These notes report only estimates from a machine-learned model of what the named methods would give, not calculations or measurements. Some random noise has been added.

The ML-predicted r2SCAN number for the dopant segregation energy (best interface site relative to the semiconductor interior, negative if the interface is preferred) of Be substituting for Si at the buried interface of amorphous Y2O3-covered Si(001) (remark: an idealized interface; a learned potential made the glass) is -0.9 eV.
For the In(101)/Al-ended 211 MAX-type Ti2AlN(0001) interface with O at a coverage of 1.29 ML (remark: not checked against measurements), we find the ML-predicted r2SCAN work of separation (relaxed separated slabs minus the joined interface, per unit area, with the impurity on its preferred side) to be 0.0 J/m2.
Estimated pair dissociation energy (energy needed to split the neutral pair into isolated neutral defects) for one F atom in an interstitial position as a nearest neighbour of an extra Zr atom between lattice sites in SiGe (ML-predicted HSE06): about 1.4 eV.
This section concerns a layer of Cu(111) on a substrate of Li2SiO3(100) (lithium metasilicate structure) with 10.7 C atoms per square nanometre sandwiched between them (remark: not checked against measurements), whose relaxed interfacial work of separation in ML-predicted r2SCAN is 0.1 J/m².
Within ML-predicted HSE06, the binding energy (drop in energy from two distant neutral defects to one neutral pair) for an extra Li atom between lattice sites and a single S atom replacing Ge in adjacent positions in the SiGe (F-43m) lattice comes to 0.6 eV.
Checked the ML-predicted HSE06 binding energy (neutral pair relative to its separate neutral parts, positive if bound) for the Ga monovacancy immediately neighbouring one vanadium atom in place of a host In atom in In0.5Ga0.5As, with In and Ga in alternate (001) planes (the real alloy is mostly random) and got 1.38 eV.
